Properties predicted by machine learning for materials that may not exist (not simulated directly)

ZnMn2F6 (space group P42/mnm); ML-HSE06; electronic permittivity: 2.27
(213) K4(O2)Br2 surface (space group I4/mmm), from the bulk band edges; ML-HSE06; ionization potential: 3.44 eV